Machine-learning estimates, not calculations

When Ga on C's site next to a vacancy of C in C (space group Fd-3m) is calculated with ML-estimated HSE06 (remark: shallow levels aren't counted), the energy of the -1/-2 transition above the valence band top is 3.34 eV.

We ran estimated HSE06 on substitutional Ca on the Al site and Sc occupying one Al site on neighbouring sites in α-Al2O3 (remark: shallow levels aren't counted) and found that its +1/0 charge-state transition energy above the VBM is 0.67 eV.

When a nearest-neighbor pair of Ge at a Si site and substitutional Ag on the Si sublattice in β-Si3N4 is calculated with surrogate HSE06 (remark: shallow levels aren't counted), the location of ε(-1/-2) above the valence band edge is 2.18 eV.

We ran ML-HSE06 on Ge at a site normally held by Hf and one Sr atom in place of a host Si atom side by side in HfSiO4 (space group I41/amd) (remark: shallow levels aren't counted) and found that its ε(-2/-4) − E_V is 5.83 eV.